According to ML-r2SCAN+rVV10, hexagonal MnTe(0001)/D03 LaMg3(110) (remark: this method failed a lab check) has a work of separation of 1.46 J m-2.

At the ML-r2SCAN+rVV10 level, orthorhombic NiGe(101)/hexagonal BeO(10-10) (remark: this method failed a lab check) shows a work of separation of 0.77 J m-2.

According to ML-r2SCAN+rVV10, Immm CsS(011) on F-43m CuI(110) (remark: this method failed a lab check) has a work of separation of 0.26 J m-2.

According to ML-r2SCAN+rVV10, C40 TaGe2(0001)/rutile IrO2(100), lattice match 2 (remark: this method failed a lab check) has a work of separation of 3.45 J m-2.

At the ML-r2SCAN+rVV10 level, trigonal SnS2(0001)/cubic Li2S(110) (remark: this method failed a lab check) shows a work of separation of 0.23 J m-2.

According to ML-r2SCAN+rVV10, L21 Co2FeAl(100)/SnSe(100) [Pnma] (remark: this method failed a lab check) has a work of separation of 2.09 J m-2.

According to ML-r2SCAN+rVV10, P63/mmc Er(10-11) on Cmc21 Si2N2O(110) (remark: this method failed a lab check) has a work of separation of 3.14 J m-2.

According to ML-r2SCAN+rVV10, orthorhombic NiGe(011)/monoclinic Zn2V2O7(110) (remark: this method failed a lab check) has a work of separation of 0.88 J m-2.

At the ML-r2SCAN+rVV10 level, 1T-PdTe2(0001)/tetragonal PbTiO3(100) (remark: this method failed a lab check) shows a work of separation of 0.46 J m-2.

According to ML-r2SCAN+rVV10, hexagonal NbN(10-10)/tetragonal XeF2(101) (remark: this method failed a lab check) has a work of separation of 0.41 J m-2.

At the ML-r2SCAN+rVV10 level, SnSe(010) [Cmcm]/rhombohedral Sb2Te3(0001) (remark: this method failed a lab check) shows a work of separation of 0.37 J m-2.

At the ML-r2SCAN+rVV10 level, tetragonal PbTiO3(100)/cubic ZrO2(111) (remark: this method failed a lab check) shows a work of separation of 1.46 J m-2.

According to ML-r2SCAN+rVV10, cubic RbBr(110)/cubic CeO2(110) (remark: this method failed a lab check) has a work of separation of 0.49 J m-2.

According to ML-r2SCAN+rVV10, P63mc AlN(10-10) on C2/c Nb2O5(111) (remark: this method failed a lab check) has a work of separation of 1.80 J m-2.

According to ML-r2SCAN+rVV10, NiAs-type RhTe(10-10)/cubic PbS(110), lattice match 3 (remark: this method failed a lab check) has a work of separation of 0.50 J m-2.

According to ML-r2SCAN+rVV10, 1T'-MoTe2(001)/orthorhombic AlInN2(010) [wurtzite (10-10)] (remark: this method failed a lab check) has a work of separation of 0.58 J m-2.